| Crystal | Space group | Method | Birefringence at 589 nm |
|---|---|---|---|
| NaLiZnP2O7 | P21/c | ML-r2SCAN shifted to the HSE06 gap | 0.0114 |